Within ML-r²SCAN+rVV10, amorphous Si51As22Se17Te10 (remark: a learned potential made the glass) is found to have a density ρ of 3.64 g/cm3.
melt-quenched amorphous Al-Sr-O-N (cation ratio Al:Sr = 92:8, N/(N+O) = 0.3) was studied in ML-r²SCAN+rVV10 (remark: a learned potential made the glass), where its density ρ equals 3.24 g/cm3.
Within ML-r²SCAN+rVV10, melt-quenched amorphous Ge–Si–Se (14 at.% Ge, 60 at.% Si and 26 at.% Se) (remark: a learned potential made the glass) is found to have a density ρ of 3.54 g/cm3.
Within ML-r²SCAN+rVV10, melt-quenched amorphous SiAlBTiO$_x$ (Si:Al:B:Ti = 50:23:15:12) (remark: a learned potential made the glass) is found to have a density ρ of 2.44 g/cm3.